YNi9In2 [P4/mbm], (Y_Ni + Ni_Y) defect complex, charge: 0 / ML-r2SCAN meta-GGA / energy cost of swapping two nearby atoms 2.33 eV
h-BN monolayer contacted by IrTe2 / ML-r2SCAN+rVV10 / unrelaxed separation energy per unit area 0.25 J/m2
Al2GeO5 [Cc], (101) facet, from the bulk band edges / ML-HSE06 hybrid DFT / ionization potential (IP) 8.75 eV
BiRhS [P2_13], substitutional oxygen on the sulfur site (O_S), in the growth that favours it most / ML-r2SCAN with HSE06 band edges (remark: further charges may be stable) / formation energy for EF in the middle of the band gap 1.33 eV